Estimated by a model fitted to DFT

ML-estimated r2SCAN run on InGaZnO4 [P2/m], Se in interstitial configuration in the +4 charge state, ordered crystalline finished: migration barrier = 1.83 eV
surrogate r2SCAN run on TiSi2 [Fddd], chlorine migration by the vacancy mechanism, C54, on Si's site, paired with a vacancy of Si finished: diffusion barrier = 1.1 eV
ML-estimated r2SCAN run on ZnS, mobile interstitial Ta [+2], zinc-blende finished: migration barrier = 1.22 eV
estimated r2SCAN run on tetragonal ZrO2, interstitial Zn atoms [+2] finished: migration barrier = 1.73 eV
ML-r2SCAN run on InP [F-43m], I migration by the interstitial mechanism, zinc-blende, charge -1 finished: migration barrier = 0.93 eV
estimated HSE06 run on ZnO [P63mc], N_O–V_O pair [-1], wurtzite finished: kinetic barrier to long-range diffusion = 2.84 eV
surrogate r2SCAN run on rutile SnO2, interstitially diffusing S in charge state -2 finished: energy barrier for diffusion (excluding formation) = 0.4 eV
ML-estimated r2SCAN run on LaAlO3 [R-3c], Ge migration by the interstitial mechanism, rhombohedral, charge +2 finished: energy barrier for diffusion (excluding formation) = 1.46 eV